| Crystal | Theory | Remark | Change in threshold voltage [V] |
|---|---|---|---|
| stack with a mixed oxide of titanium (75%) and samarium (25%) between amorphous SiO2 and amorphous HfO2 | ML-r²SCAN | a learned potential made the glass; this method failed a lab check; the HfO2 is largely crystalline | -0.159 |
| stack with a mixed oxide of indium (75%) and yttrium (25%) between amorphous SiO2 and amorphous HfO2 | ML-r²SCAN | a learned potential made the glass; this method failed a lab check; the HfO2 is largely crystalline | -0.210 |
| stack with a mixed oxide of tantalum (75%) and ytterbium (25%) between amorphous SiO2 and amorphous HfO2 | ML-r²SCAN | a learned potential made the glass; this method failed a lab check; the HfO2 is largely crystalline | -0.117 |
| amorphous SiO2/HfO2 with an oxide layer of 75% B and 25% In | ML-r²SCAN | a learned potential made the glass; this method failed a lab check; the HfO2 is largely crystalline | -0.127 |
| stack with a mixed oxide of tellurium (75%) and lanthanum (25%) between amorphous SiO2 and amorphous HfO2 | ML-r²SCAN | a learned potential made the glass; this method failed a lab check; the HfO2 is largely crystalline | -0.728 |
| stack with a mixed oxide of aluminum (50%) and holmium (50%) between amorphous SiO2 and amorphous HfO2 | ML-r²SCAN | a learned potential made the glass; this method failed a lab check; the HfO2 is largely crystalline | -0.152 |
| stack with a mixed oxide of titanium (75%) and indium (25%) between amorphous SiO2 and amorphous HfO2 | ML-r²SCAN | a learned potential made the glass; this method failed a lab check; the HfO2 is largely crystalline | -0.088 |
| stack with a mixed oxide of aluminum (50%) and sodium (50%) between amorphous SiO2 and amorphous HfO2 | ML-r²SCAN | a learned potential made the glass; this method failed a lab check; the HfO2 is largely crystalline | -0.846 |
| amorphous SiO2/HfO2 with an oxide layer of 75% Lu and 25% Ba | ML-r²SCAN | a learned potential made the glass; this method failed a lab check; the HfO2 is largely crystalline | -0.580 |
| amorphous SiO2/HfO2 with an oxide layer of 50% Ca and 50% La | ML-r²SCAN | a learned potential made the glass; this method failed a lab check; the HfO2 is largely crystalline | -0.789 |
| stack with a mixed oxide of actinium (75%) and scandium (25%) between amorphous SiO2 and amorphous HfO2 | ML-r²SCAN | a learned potential made the glass; this method failed a lab check; the HfO2 is largely crystalline | -0.518 |
| stack with a mixed oxide of actinium (75%) and lutetium (25%) between amorphous SiO2 and amorphous HfO2 | ML-r²SCAN | a learned potential made the glass; this method failed a lab check; the HfO2 is largely crystalline | -0.511 |